Predictions of a model fitted to DFT for materials that may not exist:

Calculations on C17H16Si2 (P-1, triclinic) with ML-r2SCAN+rVV10 yield a hole effective mass m_p* of 6.9 mₑ.
With ML-DFT-r2SCAN, we obtain for the (110) surface of Hf2Zr2O (C2/m) a surface energy γ of 1.97 J/m².
Calculations on B4Bi3O12Tm (R32, rhombohedral) with ML-DFT-r2SCAN yield a hole effective mass m_p* of 1.97 mₑ.
Calculations on the tin(100)/rutile-type germanium dioxide (110) interface with ML-r2SCAN+rVV10 with HSE06 band edges yield an electron injection barrier of 0.53 eV.
Calculations on fluorine incorporated on the oxygen sublattice in Gd6Ge4O17 (P2/c, monoclinic) (under the most favorable growth conditions for the defect) with ML-r2SCAN with HSE06 band edges (remark: further charges may be stable) yield a ΔH_f (E_F = E_VBM + E_g/2) of 0.34 eV.
Calculations on the zinc(0001)/yttrium oxyfluoride (0001) interface with ML-r2SCAN+rVV10 with HSE06 band edges yield an electron injection barrier of 2.88 eV.
Calculations on Cs6GaSb4Tl (P-1, triclinic) with ML-G0W0 with spin-orbit coupling yield an estimated bandgap energy of 1.46 eV.
Calculations on MgO8Zn7 (Amm2, orthorhombic) with ML-DFT-r2SCAN yield a high-frequency dielectric constant of 4.06.
With ML-r2SCAN+U, we obtain for Al14Fe8O46Sn7V (P-1, triclinic) an electron effective mass of 5.7 mₑ.
Calculations on the (211) surface of Li12Se4ICl3 (Im-3m) with ML-DFT-r2SCAN yield a surface energy γ of 0.40 J/m².
With ML-r2SCAN+rVV10, we obtain for amorphous Zr62Fe20Hf18 oxide (remark: a learned potential made the glass) an energy of formation from the elements of -3.44 eV per atom.
Calculations on AuBiZn (Cmcm, orthorhombic) with ML-r2SCAN+rVV10 yield a free-carrier plasma frequency of 6.03 eV.
With ML-DFT-r2SCAN, we obtain for Ti5Ta3N9 (P1) a free-carrier plasma frequency of 3.72 eV.
With ML-HSE06 + SOC, we obtain for an aluminum antimonide/In0.5Al0.5As0.5Sb0.5 heterostructure, coherently strained to (001)-oriented In0.81Al0.19As (remark: this method failed a lab check) a CBM of In0.5Al0.5As0.5Sb0.5 relative to AlSb of -0.34 eV.
With ML-r2SCAN+rVV10 with HSE06 band edges, we obtain for the rhombohedral gallium oxide (01-12)/silver pertechnetate (001) heterojunction a VBM of Ga2O3 relative to AgTcO4 of -0.24 eV.
Calculations on Y2PdGe (Ama2) with ML-DFT-r2SCAN yield a modulus of rigidity of 38.1 GPa.